Crystal & Space group & Theory & Resistivity times mean free path along best axis [×10⁻¹⁶ Ω m²] \\
\hline
Sr2RhCu3 & #10 & ML-r2SCAN & 18.4 \\
Zn6Fe5Ag5 & #139 & ML-r2SCAN & 10.6 \\
Zr2NiGa3 & #166 & ML-r2SCAN & 16.5 \\
SrCuAu2Al & I-4m2 & ML-r2SCAN & 11.2 \\
Ca3Mg4Cu2 & #12 & ML-r2SCAN & 13.2 \\
Mn9Ni3Sb8 & #72 & ML-r2SCAN & 25.1 \\
La2AgSi3 & #44 & ML-r2SCAN & 18.2 \\
Rh3Ga7 & #12 & ML-r2SCAN & 14.5 \\
Pd5RhSi & #123 & ML-r2SCAN & 10.4 \\
Ti3SbBi8 & #166 & ML-r²SCAN+rVV10 & 22.2 \\
SrNiGaSi2 & #119 & ML-r2SCAN & 17.0 \\
Mg8TiIr2Pd & #97 & ML-r2SCAN & 26.4 \\
La6Ga2In & #71 & ML-r2SCAN & 38.4 \\
La4Ir & #31 & ML-r2SCAN & 29.1 \\
Sr2NiSb2 & #12 & ML-r²SCAN+rVV10 & 17.9 \\
RuSb3 & P6322 & ML-r2SCAN & 20.0 \\